Properties predicted by machine learning for materials that may not exist (not first-principles results).

[ML-r2SCAN+rVV10] ordered Zr₀.₅Ti₀.₅B₂ (P6/mmm): formation energy per atom = -1.11 eV atom⁻¹
[ML-r2SCAN+U] Fe₁₈Rh₃O₂₃F₂₀ (P2₁/c): formation energy per atom = -1.98 eV atom⁻¹
[ML-r2SCAN meta-GGA] Ca₂Y₃Ge₃O₁₃ (P6₃/m): formation energy per atom = -2.86 eV atom⁻¹
[ML-r2SCAN+rVV10] CdSi₂P₂ (P1): formation energy per atom = -0.18 eV atom⁻¹